Calculated results with some random noise added

formula; symmetry; case; theory; remark; result
CuAu-I ordered InGaAs2; #115; Be substituting for Ga adjacent to Sn substituting for In, ordered alloy structure; approximate HSE06; Be_Ga–Sn_In(0) can rearrange into a lower defect; association energy (positive means attraction) for neutral pair from neutral constituents 1.06 eV
monoclinic HfZrO4; #7; diffusion of interstitial Cu, ordered ferroelectric, charge state +1; approximate r²SCAN; -; E_mig along [1 0 0] 1.06 eV